# Estimates from a network trained on simulations for known or invented materials (not calculations)

Task: estimate the ML-DFT-r2SCAN result for LiCd₂InTe₄ (Pmn2₁).
Answer: electronic dielectric constant 6.75

Q: What does ML-DFT-HSE06 give for MgGa₂GeN₄ (P6₃cm)?
A: The electronic dielectric constant is 4.94.

Q: What does ML-DFT-HSE06 give for SrRhF₆ (C2/m)?
A: The electronic dielectric constant is 2.65.

Q: What does ML-DFT-HSE06 give for Fr₂KAl₃F₁₂ (Pca2₁)?
A: The electronic dielectric constant is 2.05.

Q: What does ML-DFT-HSE06 give for Ba3Ge2S2 (P2/c)?
A: The electronic dielectric constant is 6.90.

Q: What does ML-DFT-r2SCAN give for Sr₃Y₂Zr₄O₁₄ (C2)?
A: The electronic dielectric constant is 4.06.

Q: What does ML-r2SCAN and HSE06 give for Na3NbOF6 (P-1)?
A: The electronic dielectric constant is 2.09.

Task: estimate the ML-DFT-HSE06 result for EuGeSbO₆ (P312).
Answer: electronic dielectric constant 3.60

Q: What does ML-DFT-HSE06 give for ZnTiNb₂O₈ (P2)?
A: The electronic dielectric constant is 5.10.

Q: What does ML-DFT-HSE06 give for NaTiO(PO4) (P21/c)?
A: The electronic dielectric constant is 3.35.

Q: What does ML-DFT-HSE06 give for monoclinic zinc tungstate?
A: The electronic dielectric constant is 4.52.

Task: estimate the ML-DFT-HSE06 result for Ra₃Nb₆Si₄O₂₆ (P1̄).
Answer: electronic dielectric constant 3.85

Task: estimate the ML-DFT-r2SCAN result for LiScTi₂O₆ (R3).
Answer: electronic dielectric constant 5.00

Q: What does ML-DFT-r2SCAN give for SrCaNI (R3m)?
A: The electronic dielectric permittivity ε_el (r2SCAN meta-GGA) is 5.07.

Task: estimate the ML-DFT-HSE06 result for BiInSO₆ (P3̄1c).
Answer: electronic dielectric constant 4.41

Q: What does ML-DFT-HSE06 give for Ba₄Ga₂ON₄ (R3̄c)?
A: The electronic dielectric constant is 5.20.

Q: What does ML-r2SCAN and r2SCAN+rVV10 give for CaBi₂Te₄ (Pmm2)?
A: The electronic dielectric constant is 16.0.

Task: estimate the ML-DFT-HSE06 result for Ga3AlN4 (Pc).
Answer: electronic dielectric constant 4.86

Task: estimate the ML-DFT-r2SCAN result for Li₆Nb₃Mo₂RuO₁₈ (C2).
Answer: electronic dielectric constant 6.14

Q: What does ML-DFT-r2SCAN give for LaSbO4 (P-1)?
A: The electronic dielectric permittivity ε_el (r2SCAN meta-GGA) is 3.99.

Task: estimate the ML-DFT-r2SCAN result for Ba₂O₃ (P4₂/nmc).
Answer: electronic dielectric permittivity ε_el (r2SCAN meta-GGA) 3.73

Q: What does ML-DFT-r2SCAN give for Hg₂CdZnS₄ (P4̄2m)?
A: The electronic dielectric permittivity ε_el (r2SCAN meta-GGA) is 7.23.

Q: What does ML-DFT-HSE06 give for NaMnCrH₆ (P321)?
A: The electronic dielectric constant is 5.34.

Q: What does ML-r2SCAN and r2SCAN+rVV10 give for Ti₃SbO₃F₁₁ (P1)?
A: The electronic dielectric constant is 2.87.

Task: estimate the ML-DFT-HSE06 result for Cd2InBi3Se6S2 (R-3).
Answer: electronic dielectric constant 11.2

Task: estimate the ML-DFT-HSE06 result for BiIn2O3F3 (P21/c).
Answer: electronic dielectric constant 3.61

Task: estimate the ML-DFT-HSE06 result for CuZn₂AlSe₄ (I4̄2m).
Answer: electronic dielectric constant 6.14

Q: What does ML-r2SCAN+rVV10 and HSE06 give for BaLuCl₅ (Fdd2)?
A: The electronic dielectric constant is 3.02.

Task: estimate the ML-DFT-r2SCAN result for ZrIn₇Ga₉SiN₁₆ (P3m1).
Answer: electronic dielectric permittivity ε_el (r2SCAN meta-GGA) 7.37

Q: What does ML-DFT-r2SCAN give for Cs2GeSe3 (P21/c)?
A: The electronic dielectric permittivity ε_el (r2SCAN meta-GGA) is 4.01.

Task: estimate the ML-DFT-r2SCAN result for Cl₂O₅ (P2₁/c).
Answer: electronic dielectric constant 2.81

Q: What does ML-DFT-r2SCAN give for LiSr₃GaSb₂Se₂ (P2₁/c)?
A: The electronic dielectric permittivity ε_el (r2SCAN meta-GGA) is 7.64.